AsSF (P2_1/m, #11), S-on-F antisite defect, growth conditions most conducive to defect formation | ML-r2SCAN+rVV10 with HSE06 band edges (remark: further charges may be stable) | formation energy ΔE_f with the Fermi level at the center of the bandgap: 0.51 eV
Li6NI3 (Ibca, #73), Li self-interstitial, growth conditions most conducive to defect formation | ML-r2SCAN with HSE06 band edges (remark: further charges may be stable) | formation energy ΔE_f with the Fermi level at the center of the bandgap: -0.25 eV
LaSiP3 (P21/c), Au on P's site, in the growth that favours it most | ML-r2SCAN with HSE06 band edges (remark: further charges may be stable) | formation energy ΔE_f with the Fermi level at the center of the bandgap: 1.29 eV
MgVO3 (R-3, #148), Mo-for-vanadium substitution | an ML model of the study of a defect (r2SCAN, against HSE06's band edges) (remark: further charges may be stable) | E_f(defect) at E_F = (E_V + E_C)/2 for the most favorable chemical potentials: -0.20 eV
ordered In1.5Al0.5O3 (R-3, #148), N-for-O substitution, growth conditions most conducive to defect formation | ML-r2SCAN with HSE06 band edges (remark: further charges may be stable) | formation energy ΔE_f with the Fermi level at the center of the bandgap: 3.09 eV
ordered Mg0.25Cd0.75Se (Pmn2_1, #31), Mg-on-Cd antisite defect, growth conditions most conducive to defect formation | ML-r2SCAN+rVV10 with HSE06 band edges (remark: further charges may be stable) | formation energy ΔE_f with the Fermi level at the center of the bandgap: 0.00 eV
CaSb4Te7 (P-3m1, #164), Cl at an interstitial site | an ML model of the study of a defect (r2SCAN+rVV10, against HSE06's band edges) (remark: further charges may be stable) | E_f(defect) at E_F = (E_V + E_C)/2 for the most favorable chemical potentials: 1.66 eV
Al(SeO3)(OH) (P-1), interstitial O, in the growth that favours it most | ML-r2SCAN with HSE06 band edges (remark: further charges may be stable) | formation energy ΔE_f with the Fermi level at the center of the bandgap: 2.38 eV
SrCd2O3 (Immm), interstitial Na | an ML model of the study of a defect (r2SCAN, against HSE06's band edges) (remark: further charges may be stable) | E_f(defect) at E_F = (E_V + E_C)/2 for the most favorable chemical potentials: 1.42 eV
Ba2La2PtW2O13 (C2, #5), La vacancy, growth conditions most conducive to defect formation | ML-r2SCAN with HSE06 band edges (remark: further charges may be stable) | formation energy ΔE_f with the Fermi level at the center of the bandgap: 1.81 eV
AgZnGaTe3 (Cm), Pd on Ag's site, in the growth that favours it most | ML-r2SCAN+rVV10 with HSE06 band edges (remark: further charges may be stable) | formation energy ΔE_f with the Fermi level at the center of the bandgap: 0.99 eV
ordered BeTe0.5Se0.5 (I-42d, #122), N-for-Se substitution, growth conditions most conducive to defect formation | ML-r2SCAN with HSE06 band edges (remark: further charges may be stable) | formation energy ΔE_f with the Fermi level at the center of the bandgap: 1.22 eV
C13H16N4O7 (P-1), interstitial H, in the growth that favours it most | ML-r2SCAN with HSE06 band edges (remark: further charges may be stable) | formation energy ΔE_f with the Fermi level at the center of the bandgap: 0.92 eV
YGa3Sb4 (P-43m, #215), Y-on-Ga antisite defect, growth conditions most conducive to defect formation | ML-r2SCAN+rVV10 with HSE06 band edges (remark: further charges may be stable) | formation energy ΔE_f with the Fermi level at the center of the bandgap: 1.55 eV
S (Pnnm), P on S's site, in the growth that favours it most | ML-r2SCAN with HSE06 band edges (remark: further charges may be stable) | formation energy ΔE_f with the Fermi level at the center of the bandgap: 1.51 eV
Na3SrSnBrF6 (P-1, #2), O-for-F substitution, growth conditions most conducive to defect formation | ML-r2SCAN with HSE06 band edges (remark: further charges may be stable) | formation energy ΔE_f with the Fermi level at the center of the bandgap: 0.62 eV
zincblende beryllium oxide, N-for-O substitution | an ML model of the study of a defect (r2SCAN, against HSE06's band edges, with one trapped carrier's self-interaction removed) (remark: further charges may be stable) | E_f(defect) at E_F = (E_V + E_C)/2 for the most favorable chemical potentials: 0.91 eV
NiSrO2 (R-3m, #166), Mg at an interstitial site | an ML model of the study of a defect (r2SCAN, against HSE06's band edges) (remark: further charges may be stable) | E_f(defect) at E_F = (E_V + E_C)/2 for the most favorable chemical potentials: 3.85 eV
Li3NbO4 (lithium orthoniobate) (I-43m, #217), Hf-for-Nb substitution, growth conditions most conducive to defect formation | ML-r2SCAN with HSE06 band edges (remark: further charges may be stable) | formation energy ΔE_f with the Fermi level at the center of the bandgap: -0.54 eV
Zn3In2Se6 (R3, #146), H at an interstitial site, growth conditions most conducive to defect formation | ML-r2SCAN+rVV10 with HSE06 band edges (remark: further charges may be stable) | formation energy ΔE_f with the Fermi level at the center of the bandgap: 1.22 eV
GeO2 (germanium dioxide) (Fddd, #70), N-for-O substitution | an ML model of the study of a defect (r2SCAN, against HSE06's band edges) (remark: further charges may be stable) | E_f(defect) at E_F = (E_V + E_C)/2 for the most favorable chemical potentials: 3.13 eV
YSbSe3 (R3m, #160), Se-on-Sb antisite defect, growth conditions most conducive to defect formation | ML-r2SCAN+rVV10 with HSE06 band edges (remark: further charges may be stable) | formation energy ΔE_f with the Fermi level at the center of the bandgap: 0.42 eV
BiIn2GaS6 (P2_1/m, #11), Si-for-Ga substitution, growth conditions most conducive to defect formation | ML-r2SCAN+rVV10 with HSE06 band edges (remark: further charges may be stable) | formation energy ΔE_f with the Fermi level at the center of the bandgap: -0.08 eV
SrZn3Ga3Si7N15 (P-1), N vacancy, in the growth that favours it most | ML-r2SCAN with HSE06 band edges (remark: further charges may be stable) | formation energy ΔE_f with the Fermi level at the center of the bandgap: 2.20 eV